Calculated results with some random noise added

zinc-blende InP, W_i diffusion, 1+ charge state, unpaired electrons: 1 by approximate HSE (remark: The search reached its limit of time before it had tried every likely hop, so a lower path is likelier than usual; If the spin changes on the way, to 3 unpaired electrons, the barrier in r2SCAN could be as low as 0.95 eV; If the spin changes on the way, to 3 unpaired electrons, the barrier in HSE06 could be as low as 0.78 eV) -> 3D migration barrier 0.87 eV
rutile GeO2, Pt_i diffusion, 2+ charge state by approximate r²SCAN -> migration barrier along [0 0 1] 1.67 eV
rock-salt ZrN, migration of the In_Zr–V_Zr pair by approximate r²SCAN -> 3D migration barrier 4.97 eV
β-Si3N4, He_i diffusion, neutral charge state by approximate r²SCAN -> migration barrier along [0 0 1] 0.13 eV
ZnO in P63mc, Pd migration by the interstitial mechanism, wurtzite, charge +1, unpaired electrons: 1 by approximate r²SCAN -> barrier to migration along the (0 0 1) plane 1 eV
rutile TiO2, Sb_i diffusion, 5+ charge state by approximate r²SCAN (remark: r2SCAN's barrier changed by -0.58 eV from the smaller supercell to the larger, so it may not be converged in the cell's size) -> barrier to migration along the (0 0 1) plane 1.05 eV
zinc-blende AlAs, Ni_i diffusion, neutral charge state by approximate r²SCAN -> 3D migration barrier 0.14 eV
SnO in P4/nmm, W migration by the interstitial mechanism, tetragonal, charge +2, unpaired electrons: 2 by approximate HSE (remark: The search reached its limit of time before it had tried every likely hop, so a lower path is likelier than usual; r2SCAN's barrier changed by +0.36 eV from the smaller supercell to the larger, so it may not be converged in the cell's size; If the spin changes on the way, to 0 unpaired electrons, the barrier in r2SCAN could be as low as 2.15 eV; If the spin changes on the way, to 0 unpaired electrons, the barrier in HSE06 could be as low as 2.08 eV) -> barrier to migration along the (0 0 1) plane 3.14 eV
monoclinic HfO2, P_i diffusion, 5+ charge state by approximate r²SCAN -> barrier to migration along the (1 0 0) plane 2.64 eV
4H-SiC, migration of the Te_Si–V_Si pair, 2- charge state by approximate r²SCAN -> barrier to migration along the (0 0 1) plane 4.48 eV
θ-Al2O3, migration of the Zn_Al–V_Al pair, 4- charge state by approximate r²SCAN (remark: The guest and the vacancy have formal charges of one sign, so they may repel, and be kept together only by the definition) -> migration barrier along [0 1 0] 2.08 eV
wurtzite GaN, Mg_i diffusion, 2+ charge state by approximate r²SCAN -> 3D migration barrier 1.96 eV